{"formula": "intermetallic LaRh", "sg": "Cmcm, No. 63", "xc": "ML-r2SCAN meta-GGA", "shear modulus [GPa]": 19.1}
{"formula": "Al2 Sb1", "sg": "Cmcm, No. 63", "xc": "ML-r2SCAN meta-GGA", "shear modulus [GPa]": 24.6}
{"formula": "Br3 Hf1 O4 Y8", "sg": "R-3m, No. 166", "xc": "ML-r2SCAN meta-GGA", "shear modulus [GPa]": 41.2}
{"formula": "Cu2 O12 Sb2 Ti2 Zn1", "sg": "P222, No. 16", "xc": "ML-r²SCAN+U", "shear modulus [GPa]": 88}